{"formula": "Ca₃In₂P₄", "sg": "C2/c", "case": "In-on-P antisite defect", "xc": "ML-HSE06", "remark": "further charges may be stable", "ε(0/1-) − Ev [eV]": 0.64}
{"formula": "amorphous Al54Si31Th15 oxide", "xc": "ML-HSE06", "remark": "a learned potential made the glass", "estimated bandgap with tail states [eV]": 5.55}
{"formula": "MgInVO₄", "sg": "C2/m", "xc": "ML-r2SCAN+U", "electron band mass [m_e]": 4.8}
{"formula": "NaSiGeMo₂AuO₁₀", "sg": "C2/c", "xc": "ML-HSE06", "optical permittivity ε_opt": 3.95}
{"formula": "Rb₂Tl₈Cd₇Ga₇F₄₅", "sg": "C2/c", "xc": "ML-r²SCAN", "modulus of rigidity (G) [GPa]": 21.3}
{"formula": "AlGaN (Al fraction 0.125)/MgZnO (Mg fraction 0.375) heterojunction on In₀.₃₇₅Al₀.₆₂₅N(10−10)", "xc": "ML-HSE06 + SOC", "remark": "this method failed a lab check", "hole barrier from Al₀.₁₂₅Ga₀.₈₇₅N into Mg₀.₃₇₅Zn₀.₆₂₅O [eV]": 0.33}
{"formula": "Cd₂ZnS₃", "sg": "P3m1", "xc": "ML-r²SCAN", "estimated bandgap energy [eV]": 1.64}
{"formula": "CdMgS (Cd fraction 0.3125)/Si heterojunction on Ge(110)", "xc": "ML-HSE06 + SOC", "remark": "this method failed a lab check", "hole barrier from Cd₀.₃₁₂₅Mg₀.₆₈₇₅S into Si [eV]": -2.05}
{"formula": "AgTcO₄(001) (I4₁/a) covered by La₂O₃(110) (Ia-3)", "xc": "ML-r2SCAN+rVV10 with HSE06 band edges", "hole barrier from La₂O₃ into AgTcO₄ [eV]": 0.59}
{"formula": "Cu₄HfTe₄", "sg": "P-43m", "case": "(310) slab", "xc": "ML-r2SCAN+rVV10", "ionisation energy [eV]": 4.78}
{"formula": "Mg₃Zn₂Al", "sg": "Fd-3m", "case": "(111) slab", "xc": "ML-r²SCAN", "workfunction [eV]": 3.75}
{"formula": "ordered Hf₀.₇₅Zr₀.₂₅Mn₂", "sg": "R3m", "case": "(11-20) slab", "xc": "ML-r²SCAN", "ΔE_F* (r2SCAN) [eV]": -2.60}
{"formula": "AgNbO₃/BiGaO₃ heterojunction on K₀.₅Na₀.₅NbO₃(001)", "xc": "an ML model of a dielectric-dependent hybrid + SOC", "remark": "this method failed a lab check", "hole barrier from AgNbO₃ into BiGaO₃ [eV]": -0.08}
{"formula": "SrSc2Se4", "sg": "P21/c", "xc": "ML-r²SCAN", "modulus of rigidity (G) [GPa]": 27.7}
{"formula": "Nb₃SeI₃Br₄", "sg": "P3m1", "xc": "ML-r2SCAN+rVV10", "electron band mass [m_e]": 2.42}
{"formula": "Fe₂RhSi₃", "sg": "Cmmm", "case": "(151) slab", "xc": "ML-r²SCAN", "γ_surf [J/m^2]": 1.27}
{"formula": "W₂VB₆", "sg": "P6/mmm", "case": "(11-26) slab", "xc": "ML-r2SCAN+rVV10", "workfunction [eV]": 4.73}
{"formula": "hafnium-phosphorus-tellurium glass (19 at.% Hf, 55 at.% P and 26 at.% Te)", "xc": "ML-r2SCAN+rVV10", "remark": "a learned potential made the glass", "E-modulus [GPa]": 43.6}
{"formula": "NaNbO3/K0.5Ag0.5NbO3 on K0.5Ag0.5NbO3(001)", "xc": "an ML model of a dielectric-dependent hybrid + SOC", "remark": "this method failed a lab check", "electron barrier from NaNbO₃ into K₀.₅Ag₀.₅NbO₃ [eV]": -0.22}
{"formula": "Fr2SrTa2O7", "sg": "I4/mmm", "case": "(111) surface", "xc": "ML-r2SCAN+rVV10", "ionisation energy [eV]": 4.20}
{"formula": "amorphous Si49Sc28Al23 oxide", "xc": "ML-r²SCAN", "remark": "a learned potential made the glass", "formation energy per atom [eV atom⁻¹]": -3.16}
{"formula": "Li₂AgI₃", "sg": "Cmc2₁", "xc": "ML-r2SCAN+rVV10", "modulus of rigidity (G) [GPa]": 5.4}
{"formula": "Sm₂MnIrO₆", "sg": "P2₁/c", "xc": "ML-r²SCAN", "formation energy per atom [eV atom⁻¹]": -2.60}
{"formula": "Na₂MgCl₄", "sg": "Imma", "case": "(011) slab", "xc": "ML-r2SCAN+rVV10", "γ_surf [J/m^2]": 0.35}
{"formula": "melt-quenched amorphous Si0.49Ta0.35Y0.16O1.88N0.14", "xc": "an ML model of a learned potential", "density (d) [g/cm³]": 4.66}
{"formula": "Cmcm NbB(010) on P4/nmm WO3(001)", "xc": "ML-r2SCAN+rVV10 with HSE06 band edges", "remark": "this method failed a lab check", "n-SBH [eV]": -0.93}
{"formula": "In(101) (I4/mmm)/YGe(010) (Cmcm) junction", "xc": "ML-r2SCAN+rVV10", "remark": "this method failed a lab check", "interfacial work of separation [J/m^2]": 1.60}
{"formula": "FrAl(SO₄)₂", "sg": "P-3", "case": "(01-13) slab, from the bulk band edges", "xc": "ML-HSE06", "ionisation energy [eV]": 9.12}
{"formula": "C₁₅H₁₁ClO", "sg": "P-1", "xc": "ML-r2SCAN+rVV10", "estimated bandgap energy [eV]": 2.62}
{"formula": "CaTiO₃(001) (Pnma) covered by NaCl(100) (Fm-3m), fit 2", "xc": "ML-r2SCAN+rVV10 with HSE06 band edges", "hole barrier from NaCl into CaTiO₃ [eV]": -0.79}
{"formula": "Zn0.125Cd0.4375Mg0.4375S/Al0.125Ga0.875As0.8125Sb0.1875 on GaP(001)", "xc": "ML-HSE06 + SOC", "remark": "this method failed a lab check", "electron barrier from Zn₀.₁₂₅Cd₀.₄₃₇₅Mg₀.₄₃₇₅S into Al₀.₁₂₅Ga₀.₈₇₅As₀.₈₁₂₅Sb₀.₁₈₇₅ [eV]": 0.24}
{"formula": "ZnS", "sg": "P63mc", "case": "(10-10) surface, from the bulk band edges", "xc": "ML-r2SCAN+rVV10", "ionisation energy [eV]": 6.45}